Surrogate-model predictions

ML-r2SCAN run on polar orthorhombic HfO2 [Pca2_1, orthorhombic], diffusion of interstitial Au, +2 charge state finished: migration barrier = 1.72 eV